All values below are estimates from a machine-learned model of what the named method would give, not calculations or measurements. Some random noise has been added.

Estimated DFT-r2SCAN puts the work of separation (relaxed, with the impurity staying on whichever surface gives the lower energy) for Al2SiO5(001) covered first with 5.7 oxygen atoms per square nanometre and then with Pt(111) (remark: not checked against measurements) at 0.7 J/m2.
With the estimated DFT-r2SCAN functional, the segregation energy (negative when the best interface site is more stable than a site inside the semiconductor) for hafnium at an interstitial site at the buried interface of Nb-covered SiGe(001) (remark: an idealized interface) works out to -3.6 eV.
Within estimated DFT-r2SCAN, the segregation energy per atom (most stable interface position minus a position inside the semiconductor) for one scandium atom in an interstitial position placed at the Nb6C5 (relaxed from COD 1536531)-on-Si(111) interface (remark: an idealized interface) comes to -2.3 eV.
Estimated DFT-HSE06 puts the pairing energy (> 0 is attractive) for neutral defects for P on Si's site next to interstitial Fe in α-quartz SiO2 (P3221) at 1.1 eV.
Estimated association energy (energy released on pairing, with all species neutral) for monolayer MoS2 with an added molybdenum atom on top of the layer sitting right next to the arsenic-on-S substitution (estimated DFT-HSE06): 2.02 eV.
[estimated DFT-r2SCAN] The solute segregation energy (energy with the dopant at its preferred interface site less that with it in the semiconductor) for substitutional bismuth on the Si site at the Si(001) face beneath a layer of Rh2Ge (remark: an idealized interface) is about -1.1 eV.
The estimated DFT-r2SCAN data give the relaxed film-substrate work of separation for the interface between Ru(0001) and PbO(001) containing 1/2 ML of silicon (remark: not checked against measurements) as 0.20 J/m2.
Entry for a single iron interstitial at the interface of Y2Au on Si(001) (remark: an idealized interface): estimated DFT-r2SCAN interface segregation energy (lowest-energy interface site minus semiconductor bulk site) = -2.0 eV.
For W(110) deposited over boron at 2.4 atoms per nm² on Ni2Si(210) (remark: not checked against measurements), the estimated DFT-r2SCAN relaxed interfacial work of separation is 3.74 J/m2.
